Estimates for ideal, clean interfaces

With ML-estimated r2SCAN+rVV10, we obtain for V5Si3(110) with a VNi3(101) overlayer an interface separation energy of 5.1 J/m2.